crystal  space group  case  method  work function [eV]
cubic Mo₃Fe₂N  P4₁32, No. 213  (110) surface plane  ML-r2SCAN  4.11
Ge3C3Sb2  P-1  (100) surface  ML-r2SCAN  4.53